Machine-learning estimates, not calculations

ML-HSE06 gives I on the O site next to N substituting for O in monoclinic HfO2 (P21/c) a defect-pair binding energy for I_O(+3) + N_O(+4) → I_O–N_O(+7) of -0.88 eV.

ML-HSE06 predicts that C on N's site next to Fe on Al's site in wurtzite AlN (P63mc) has a neutral binding energy of 0.88 eV.

ML-HSE06 predicts that a nickel interstitial beside tellurium replacing a carbon atom in C (Fd-3m) has a binding energy (positive if they attract) (between neutral defects) of 2.13 eV.

ML-estimated HSE06 predicts that a Na_Ti substitution next to a Li atom at an interstitial site in anatase (TiO2) has a binding energy with the Fermi level at the host's own trapped hole's level of 0.17 eV.

ML-estimated HSE06 predicts that yttrium replacing a zinc atom beside scandium at an indium site in InGaZnO4 (P2/m) (an ordered alloy) has a pair binding energy at total charge +1 of 0.12 eV.

surrogate HSE06 predicts that the Sc_Si-Co_i complex in 4H-SiC has a binding energy when E_F lies at mid-gap of 1.01 eV.

ML-HSE06 gives Sb at a Si site next to interstitial K in α-quartz SiO2 a binding energy (positive if they attract) (Fermi level at mid-gap) of -0.04 eV.

ML-predicted HSE06 gives the Ga vacancy directly beside the Y_Ga substitutional defect in hexagonal GaN a fixed-charge binding energy for Y_Ga(0) + v_Ga(+1) → Y_Ga–v_Ga(+1) of 0.46 eV.

surrogate HSE06 predicts that a Co_i interstitial paired with a Ni atom at an interstitial site in monoclinic ZrO2 (P21/c) has a binding energy (positive if they attract) (Co_i(0) + Ni_i(0) → Co_i–Ni_i(0)) of 0.38 eV.

ML-estimated HSE06 gives the nearest-neighbour configuration of Fe substituting for Al and a single F interstitial in α-Al2O3 a binding energy (attraction positive) for Fe_Al(+1) + F_i(+1) → Fe_Al–F_i(+2) of 0.01 eV.

ML-estimated HSE06 gives a nearest-neighbor pair of F in place of one O atom and substitutional Cl on the O sublattice in α-quartz GeO2 (P3121) a binding energy (positive if they attract) (Cl_O(+1) + F_O(+1) → Cl_O–F_O(+2)) of -0.3 eV.

ML-predicted HSE06 predicts that one Li atom in place of a host Zn atom with one F atom in an interstitial position as its nearest neighbour in zinc-blende ZnSe has a binding energy (attraction positive) for Li_Zn(-1) + F_i(0) → Li_Zn–F_i(-1) of 0.42 eV.

ML-estimated HSE06 gives the first-neighbour pair formed by the Na_i defect and S on the Si sublattice in silicon a E_B (neutral) of 0.78 eV.

estimated HSE06 predicts that a missing O atom beside a C atom occupying an O site in fluorite CeO2 has a binding energy of the complex formed via C_O(-2) + v_O(0) → C_O–v_O(-2) of 0.3 eV.

surrogate HSE06 gives P occupying one Si site as a nearest neighbour of a single B atom replacing Ge in zinc-blende SiGe (an ordered alloy) a binding energy for all-neutral constituents of 1.33 eV.

estimated HSE06 predicts that an extra, interstitial carbon atom beside indium in place of one gallium atom in beta-Ga2O3 (C2/m) has a binding energy (positive if they attract) (between neutral defects) of 0.12 eV.